Output of a DFT surrogate for materials that may not exist (not simulated directly):

[ML-r2SCAN] orthorhombic Y2Zn (Pnma): atomization energy per atom = 3.5 eV atom⁻¹
[ML-r2SCAN] monoclinic BeGa2S4 (Pc): atomization energy per atom = 4.0 eV atom⁻¹
[ML-r2SCAN] tetragonal Mg4PdZn3 (P4/mmm): atomization energy per atom = 2.2 eV atom⁻¹
[ML-r2SCAN] orthorhombic SrCuH3 (Cmc21): atomization energy per atom = 2.9 eV atom⁻¹